ML estimates for real and hypothetical materials (not simulated directly).

| Compound | Space group | Method | Remark | Result |
|---|---|---|---|---|
| CrF7Tl4 | #216 | ML-r2SCAN+U shifted to the HSE06 gap | - | onset of direct absorption at 1 per μm 4.29 eV |
| P3SSc8Se4 | #166 | ML-r2SCAN | - | resistivity times mean free path 19.7 ×10⁻¹⁶ Ω m² |
| HfIO6Rb | #149 | ML-r2SCAN | - | size of hydrostatic d 0.00 pC/N |
| O4PbZr | #109 | ML-r2SCAN | - | hole polaron mass 3.37 m_e |
| Zr3Sb3Au2 | P-62m | ML-r2SCAN | - | highest plasma frequency 2.70 eV |
| Ag3Cd2Rb | #191 | ML-r2SCAN | - | density 7.15 g/cm³ |
| Fd-3m La2Zr2O7(110) on Fm-3m CaS(100) | - | ML-r2SCAN+rVV10 | - | interface dipole -0.44 eV |
| As2Co3Ir3S10Zn2 | #2 | ML-r2SCAN | - | widest phonon gap 13 cm-1 |
| C4TaZnZr4 | #2 | ML-r2SCAN | - | reflectance (dip in reflectance) 40.7 % |
| AgAuScTi | #216 | ML-r2SCAN | - | Poisson ratio 0.374 |
| AlMg2O6Ta | #99 | ML-r2SCAN | - | strongest infrared line's intensity 2290 km/mol |
| IrPt2Sr8 | #12 | ML-r2SCAN | - | lowest plasma frequency 1.87 eV |
| Al16Cu7Pd8RhS32 | #111 | ML-r2SCANh | - | magnetisation 0.009 T |
| LaMg5Ni2 | #71 | ML-r2SCAN | - | resistivity times mean free path along worst axis 16.0 ×10⁻¹⁶ Ω m² |
| Ca2Co5In | #55 | ML-r2SCAN | - | absorption of a small sphere in water (400 to 700 nm) 19.2 μm²/μm³ |
| F3KRa | #62 | ML-r2SCAN + SOC | - | r2SCAN gap with the coupling 6.58 eV |
| AlSiF3 | P-31m | ML-optB86b-vdW | - | predicted least direct gap 1.57 eV |
| Co3RuTa2 | #194 | ML-r2SCAN | - | states at the Fermi level 1.10 per eV per atom |
| La5Ru2Zn | #140 | ML-r2SCAN | - | interband ε2 (1.25 eV) 41.8 |
| IrRh2Sc4 | #122 | ML-r2SCAN | - | width of hyperbolic range 0.000 eV |
| InNSc2Zn | #123 | ML-r2SCAN | - | interband ε2 (1.25 eV) 22.9 |
| ordered Ba0.125Ca0.875Hf0.125Zr0.875O3 | #146 | ML-r2SCAN | - | hole mass (along c) 5.1 m_e |
| Fm-3m Li2S(110) on I4/mmm Bi2O2Se(103) | - | ML-r2SCAN+rVV10 with HSE06 band edges | - | conduction offset (film less substrate) 2.81 eV |
| Ho2Mg3Al | R-3m | ML-r2SCAN | - | width of hyperbolic range 0.000 eV |
| B2Co6CrTa3 | #194 | ML-r2SCAN+rVV10 | - | lead of parallel spins over the best other order -10 meV per magnetic atom |
| Bi5PdYb | #20 | ML-r2SCAN | - | elastic constant (C44) 10.0 GPa |
| Ag2BaCa2Sn2 | #166 | ML-r2SCAN | - | elastic constant (C33) 49 GPa |
| AlF6NiRb | #163 | ML-r2SCAN + SOC | - | r2SCAN gap with the coupling 4.47 eV |
| C6H13FO5 | #4 | ML-r2SCAN+rVV10 shifted to the HSE06 gap | - | efficiency of an ideal solar cell 0.5 μm thick by direct absorption 0.0 % |
| PtY2Zn2 | #12 | ML-r2SCAN | - | reflectance (650 nm) 63.7 % |
| NiSn2Tb3V8Zn3 | #63 | ML-r2SCAN | 4f moments left out | spin polarisation of current 3 % |
| Ag2CaF14MnV2 | #10 | ML-HSE06 | - | predicted least direct gap 2.26 eV |